Values estimated by a neural network (not first-principles results):

amorphous Si0.9P0.1O1.76N0.2 on top of SiGe | ML-r²SCAN with hybrid band edges (remark: a learned potential made the glass; this method failed a lab check) | CBO (Si0.9P0.1O1.76N0.2 − SiGe) 3.49 eV
amorphous Zr0.9Ti0.1O2 on top of gallium nitride | ML-r²SCAN with hybrid band edges (remark: a learned potential made the glass; this method failed a lab check) | CBO (Zr0.9Ti0.1O2 − GaN) 1.17 eV
amorphous Lu0.6P0.4O1.16N0.5 on top of silicon | ML-r²SCAN with hybrid band edges (remark: a learned potential made the glass; this method failed a lab check) | CBO (Lu0.6P0.4O1.16N0.5 − Si) 2.28 eV
amorphous Ge0.9Sc0.1O1.42N0.35 on top of indium phosphide | ML-r²SCAN with hybrid band edges (remark: a learned potential made the glass; this method failed a lab check) | CBO (Ge0.9Sc0.1O1.42N0.35 − InP) 1.38 eV
amorphous Si0.9Ca0.1O1.9 on monolayer MoS2 | ML-r²SCAN with hybrid band edges (remark: a learned potential made the glass; this method failed a lab check) | CBO (Si0.9Ca0.1O1.9 − MoS2) 2.96 eV
amorphous Mg0.7Sm0.3O1.15 on GaN | ML-r²SCAN with hybrid band edges (remark: a learned potential made the glass; this method failed a lab check; 4f levels left out) | CBO (Mg0.7Sm0.3O1.15 − GaN) 1.07 eV
amorphous TaYO4 on top of monolayer molybdenum disulfide | ML-r²SCAN with hybrid band edges (remark: a learned potential made the glass; this method failed a lab check) | CBO (TaYO4 − MoS2) 2.24 eV
amorphous hafnium oxide on top of gallium phosphide | ML-r²SCAN with hybrid band edges (remark: a learned potential made the glass; this method failed a lab check) | CBO (HfO2 − GaP) 1.52 eV